Estimates, from a fitted model

# ML-estimated photoelectric threshold [eV]; ML-estimated high-frequency dielectric constant
silicon monoselenide, 5.37 7.6
Co3H2C2O7, 6.42 3.29
CH6NZrCl3, 7.41 3.09
SnH₆CNF₃, 7.38 2.56
Cs₃Sb₂I₅.₄Br₃.₆, 5.86 5.2
lead(IV) bromide, 7.56 4.84
K3Mg9N7, 2.86 4.31
SrTe₃, 5.26 12.0
GaCNO, 7.34 3.01
platinum tetrabromide, 7.11 5.8
Sn₀.₇₅Pb₀.₂₅Cl₂, 6.86 4.89
H4CSN2Cl, 7.25 2.92
Rb₀.₀₁Ag₁.₉₉Te, 4.87 14.1
aluminium monosulfide, 6.61 5.9
tellurium(II) iodide, 5.75 9.0
BaSrSeF, 3.95 4.16
B₄I₇ (space group R-3m, no. 166), 6.03 4.47
Li₀.₂₁Cu₁.₇₉SnS₃ (space group Cc, no. 9), 5.48 8.8
Mg3GaP3, 5.16 7.9
GeMo₃S₇, 5.37 11.1
Sn₂SeS, 4.91 14.8
RbSnCl3, 6.53 3.30
BaCrSeCl, 4.52 5.7
Ge₂TeS, 5.39 14.5